# ML estimates for possibly hypothetical materials

Compound & Space group & Theory & Direct absorption edge (α = 10 μm⁻¹) [eV] \\
\hline
tetragonal HfCu$_{4}$O$_{4}$ & I$\bar{4}$2m & ML-r2SCAN shifted to the HSE06 gap & 3.1 \\